Machine-learning estimates, not calculations

Crystal, Method, Remark, Work of separation W_sep [J/m²]
TaB₂ (0001) (P6/mmm)/NbBO₄ (110) (I4₁/amd) interface, surrogate r2SCAN+rVV10, this method failed a lab check: work of separation, 3.07
V₂C (010) (Pbcn)/PdGe (101) (Pnma) interface, surrogate r2SCAN+rVV10, -, 3.27